# Neural-network predictions for materials that may not exist (not calculations)

* Ba3Sm2Cd3P6 in P63/mmc: ML-HSE06 electronic part of the relative permittivity (ε<sub>el</sub>) 9.5
* Tm2Sc2Co2TeS8 in P1: ML-r2SCAN optical dielectric constant calculated with r2SCAN 10.1
* Y<sub>3</sub>InO<sub>6</sub> in R-3, No. 148: ML-HSE06 electronic part of the relative permittivity (ε<sub>el</sub>) 3.61
* BaMgAsF in P4/nmm: ML-r2SCAN electronic part of the relative permittivity (ε<sub>el</sub>) 5.51